Approximate values: calculated results with some random noise added.

Here the migration energy (Em) for three-dimensional transport for B migration by the vacancy mechanism in In2O3 (Ia-3, bixbyite, on In's site, paired with a vacancy of In, charge -3) is given by approximate HSE06 hybrid DFT as 2.26 eV.
For the pairing energy (neutral defects, isolated defects minus complex) for the Al_Si-Cu_i associate in α-quartz SiO2, the approximate HSE06 hybrid DFT value is 6.7 eV.
If you need the ΔEv (ZnGa2Te4 relative to LuNiSb) for I-4 ZnGa2Te4(100) on F-43m LuNiSb(100), approximate r²SCAN+rVV10 with HSE06 band edges gives about -0.52 eV.
Turning to migration of the Nb_Ti–V_Ti pair in hcp Ti (P63/mmc), the approximate r2SCAN meta-GGA migration barrier in the (0 0 1) plane amounts to 0.58 eV.
Note that the approximate r2SCAN meta-GGA energy of the highest saddle point for an impurity jump for migration of the C_O–V_O pair in corundum Al2O3 (R-3c, q = 0) is 3.2 eV.
With the approximate r²SCAN+rVV10 functional, the work of separation for Zr(0001) on CaWO4(001) (scheelite structure) (remark: this method failed its lab check) works out to 2.19 J m⁻².
With the approximate r²SCAN (VASP, on a learned potential's structure, coarse mesh) functional, the segregation energy per defect for a Σ9(114) CSL boundary in W with S inserted interstitially at site 1 works out to about -2.55 eV.
Approximate HSE06 hybrid DFT | migration of the Cd_Zn–V_Zn pair in zinc-blende ZnS (F-43m, q = -2) | migration energy (Em) for three-dimensional transport | about 1.91 eV
